# Output of a DFT surrogate for known or invented materials (not first-principles results)

Calculations on a neutral iron vacancy defect in Fe2Ni3 (space group P3m1) (Fe-rich limit) with ML-r²SCAN yield an E_f of 1.46 eV. Calculations on a neutral nitrogen vacancy defect in Mo5N6 (space group P63/mcm) (N-rich limit) with ML-r²SCAN yield an E_f of 1.77 eV. Calculations on a neutral vanadium vacancy defect in Ti2VGa (space group P4/mmm) (V-rich limit) with ML-r2SCAN+rVV10 yield an E_f of 1.97 eV. Calculations on a neutral Ni vacancy in Zr6Ni2Ag (space group Immm) (Ni-rich) with ML-r²SCAN yield an E_f of 1.81 eV. With ML-r²SCAN, we obtain for a neutral oxygen vacancy defect in Mg2MnO4 (space group Fd-3m) (O-rich limit) an E_f of 3.87 eV. Calculations on a neutral lithium vacancy defect in LiCu3ZrSe4 (space group P-43m) (Li-rich limit) with ML-r²SCAN yield an E_f of 2.29 eV. Calculations on a neutral gallium vacancy defect in ReMo2GaTi3 (space group Cmcm) (Ga-rich limit) with ML-r²SCAN yield an E_f of 3.08 eV. With ML-r²SCAN, we obtain for a neutral gallium vacancy defect in CaPd5Ga2 (space group Immm) (Ga-rich limit) an E_f of 2.30 eV.